Within ML-r2SCAN+rVV10, amorphous 70.9SnO<sub>2</sub>-12.7HfO<sub>2</sub>-5.8In<sub>2</sub>O<sub>3</sub>-10.6WO<sub>3</sub> (mol%) (remark: a learned potential made the glass) is found to have a Young's modulus of 118 GPa.
amorphous 50Al<sub>2</sub>O<sub>3</sub>-40La<sub>2</sub>O<sub>3</sub>-10Ta<sub>2</sub>O<sub>5</sub> (mol%) was studied in ML-r2SCAN+rVV10 (remark: a learned potential made the glass), where its Young's modulus equals 99 GPa.
Within ML-r2SCAN+rVV10, amorphous Co84Ti16 oxide (remark: a learned potential made the glass) is found to have a Young's modulus of 113 GPa.
amorphous 37.9Ga<sub>2</sub>O<sub>3</sub>-23.4B<sub>2</sub>O<sub>3</sub>-38.7GeO<sub>2</sub> (mol%) was studied in ML-r2SCAN+rVV10 (remark: a learned potential made the glass), where its Young's modulus equals 73 GPa.
amorphous Al70Si23Co7 oxynitride with 7% N was studied in ML-r2SCAN+rVV10 (remark: a learned potential made the glass), where its Young's modulus equals 138 GPa.
Within ML-r2SCAN+rVV10, amorphous As80Ta20 oxide (remark: a learned potential made the glass) is found to have a Young's modulus of 55 GPa.
amorphous La71Ni29 oxide was studied in ML-r2SCAN+rVV10 (remark: a learned potential made the glass), where its Young's modulus equals 79 GPa.
Within ML-r2SCAN+rVV10, amorphous Mo39Sc24Zr21Ti16 oxide (remark: a learned potential made the glass) is found to have a Young's modulus of 85 GPa.
Within ML-r2SCAN+rVV10, amorphous Te26P7S67 (remark: a learned potential made the glass) is found to have a Young's modulus of 13.9 GPa.
amorphous Si<sub>82</sub>C<sub>2</sub>H<sub>16</sub> (mass density 2.216 g cm⁻³) was studied in ML-r2SCAN+rVV10 (remark: a learned potential made the glass), where its Young's modulus equals 100 GPa.
Within ML-r2SCAN+rVV10, amorphous Ga76Si17La7 oxide (remark: a learned potential made the glass) is found to have a Young's modulus of 98 GPa.
Within ML-r²SCAN, amorphous Fe<sub>52</sub>Si<sub>21</sub>P<sub>20</sub>Ta<sub>7</sub> (remark: a learned potential made the glass; the modulus is about 15% above a fully relaxed glass's) is found to have a Young's modulus of 168 GPa.
amorphous 58ZnO-33SnO<sub>2</sub>-9SiO<sub>2</sub> (mol%) was studied in ML-r2SCAN+rVV10 (remark: a learned potential made the glass), where its Young's modulus equals 106 GPa.
amorphous Al79Ti13Mo8 oxide was studied in ML-r2SCAN+rVV10 (remark: a learned potential made the glass), where its Young's modulus equals 149 GPa.
amorphous 83SiO<sub>2</sub>-17CaO (mol%) was studied in ML-r2SCAN+rVV10 (remark: a learned potential made the glass), where its Young's modulus equals 65 GPa.
amorphous B<sub>70</sub>P<sub>15</sub>Si<sub>15</sub> was studied in ML-r²SCAN (remark: a learned potential made the glass; the modulus is about 15% above a fully relaxed glass's), where its Young's modulus equals 161 GPa.
amorphous Ge<sub>34</sub>As<sub>9</sub>Sn<sub>5</sub>Te<sub>52</sub> was studied in ML-r2SCAN+rVV10 (remark: a learned potential made the glass), where its Young's modulus equals 26.1 GPa.
amorphous 85.1SiO<sub>2</sub>-8Al<sub>2</sub>O<sub>3</sub>-6.9P<sub>2</sub>O<sub>5</sub> (mol%) was studied in ML-r2SCAN+rVV10 (remark: a learned potential made the glass), where its Young's modulus equals 67 GPa.
amorphous Ge<sub>33</sub>Si<sub>47</sub>Te<sub>20</sub> was studied in ML-r2SCAN+rVV10 (remark: a learned potential made the glass), where its Young's modulus equals 67 GPa.
amorphous 70ZrO<sub>2</sub>-30SiO<sub>2</sub> (mol%) was studied in ML-r2SCAN+rVV10 (remark: a learned potential made the glass), where its Young's modulus equals 112 GPa.
amorphous 24.2La<sub>2</sub>O<sub>3</sub>-43.8SiO<sub>2</sub>-16.4Nb<sub>2</sub>O<sub>5</sub>-15.6Y<sub>2</sub>O<sub>3</sub> (mol%) was studied in ML-r2SCAN+rVV10 (remark: a learned potential made the glass), where its Young's modulus equals 83 GPa.
amorphous Ge30Te51S19 was studied in ML-r2SCAN+rVV10 (remark: a learned potential made the glass), where its Young's modulus equals 20.7 GPa.
Within ML-r2SCAN+rVV10, amorphous 54La<sub>2</sub>O<sub>3</sub>-46Nb<sub>2</sub>O<sub>5</sub> (mol%) (remark: a learned potential made the glass) is found to have a Young's modulus of 77 GPa.
amorphous 80HfO<sub>2</sub>-20ZnO (mol%) was studied in ML-r2SCAN+rVV10 (remark: a learned potential made the glass), where its Young's modulus equals 141 GPa.